Neural-network predictions for known or invented materials (not simulated directly).

monoclinic Ge3Se2Te (Cm, no. 8)
functional: ML-r2SCAN+rVV10
remark: without LO-TO splitting
highest-frequency Γ mode without LO–TO splitting: 188 cm⁻¹

SrCa2O3 (P-3m1), interstitial Br
functional: an ML model of the study of a defect (r2SCAN, against HSE06's band edges)
remark: further charges may be stable
E_form (mid-gap Fermi level, growth conditions favoring the defect): 6.16 eV